{"formula": "monoclinic Hf2Ni3Te4Se2(001) surface", "sg": "C2/m, #12", "xc": "ML-DFT (r2SCAN)", "surface energy γ [J m⁻²]": 0.08}
{"formula": "Pd4TlAs2", "sg": "R-3m", "case": "(01-12) surface", "xc": "ML-DFT (r2SCAN)", "surface energy γ [J m⁻²]": 0.75}
{"formula": "trigonal Ta3PuGa4(11-20) surface", "sg": "P3m1, #156", "xc": "ML-DFT (r2SCAN)", "surface energy γ [J m⁻²]": 1.78}
{"formula": "rhombohedral magnesium phosphide(10-10) surface", "sg": "R-3c, #167", "xc": "ML-DFT (r2SCAN)", "surface energy γ [J m⁻²]": 0.85}
{"formula": "tetragonal ZrZnInPd(112) surface", "sg": "I41md, #109", "xc": "ML-r²SCAN+rVV10", "surface energy γ [J m⁻²]": 1.51}
{"formula": "monoclinic SrCrF5(010) surface", "sg": "C2/c, #15", "xc": "ML-r²SCAN+U", "surface energy γ [J m⁻²]": 0.61}
{"formula": "Ti2AlIrB2", "sg": "Amm2", "case": "(113) surface", "xc": "ML-DFT (r2SCAN)", "surface energy γ [J m⁻²]": 2.55}
{"formula": "tetragonal AgCuCe2N2Te2(001) surface", "sg": "P-4m2, #115", "xc": "ML-DFT (r2SCAN)", "surface energy γ [J m⁻²]": 0.57}
{"formula": "AcCo2Si2", "sg": "P2/m", "case": "(001) surface", "xc": "ML-DFT (r2SCAN)", "surface energy γ [J m⁻²]": 1.20}
{"formula": "Zr4NbFe2Ge4B3", "sg": "Pm", "case": "(001) surface", "xc": "ML-DFT (r2SCAN)", "surface energy γ [J m⁻²]": 1.90}
{"formula": "orthorhombic Al6Se5(112) surface", "sg": "Imma, #74", "xc": "ML-r²SCAN+rVV10", "surface energy γ [J m⁻²]": 0.39}
{"formula": "monoclinic YPt8Au2(51-1) surface", "sg": "C2/m, #12", "xc": "ML-DFT (r2SCAN)", "surface energy γ [J m⁻²]": 1.48}
{"formula": "Na2Si2O5", "sg": "Imm2", "case": "(001) surface", "xc": "ML-DFT (r2SCAN)", "surface energy γ [J m⁻²]": 0.57}
{"formula": "hexagonal ZnCoBi(0001) surface", "sg": "P63/mmc, #194", "xc": "ML-r²SCAN+rVV10", "surface energy γ [J m⁻²]": 0.40}
{"formula": "orthorhombic ordered MgTe0.25S0.75(010) surface", "sg": "Pmn21, #31", "xc": "ML-DFT (r2SCAN)", "surface energy γ [J m⁻²]": 0.50}
{"formula": "C15H16O3S", "sg": "Pc", "case": "(010) surface", "xc": "ML-DFT (r2SCAN)", "surface energy γ [J m⁻²]": 0.05}